## lanthanum zirconium tantalum oxide glass (La0.44Zr0.32Ta0.24O1.9)
ML-r2SCAN results
remark: a learned potential made the glass
static k value: 23.2

## amorphous La74Ba20Si6 oxide
ML-r2SCAN results
remark: a learned potential made the glass
static k value: 23.0

## amorphous Zr62Ga19Ge19 oxide
ML-r2SCAN results
remark: a learned potential made the glass
static k value: 17.6

## HfZrSiLuON glass (22.5 at.% Hf, 9.2 at.% Zr, 2.6 at.% Si, 2.6 at.% Lu, 44.9 at.% O and 18.3 at.% N)
ML-r2SCAN results
remark: a learned potential made the glass
static k value: 22.2

## aluminum magnesium silicon oxide glass (Al0.64Mg0.24Si0.12O1.44)
ML-r2SCAN results
remark: a learned potential made the glass
static k value: 8.2

## zirconium niobium silicon oxide glass (Zr0.69Nb0.2Si0.11O2.1)
ML-r2SCAN results
remark: a learned potential made the glass
static k value: 20.9

## amorphous Zr59Y41 oxynitride with 5% N
ML-r2SCAN results
remark: a learned potential made the glass
static k value: 22.2

## germanium hafnium zinc oxide glass (Ge0.61Hf0.3Zn0.09O1.91)
ML-r2SCAN results
remark: a learned potential made the glass
static k value: 10.6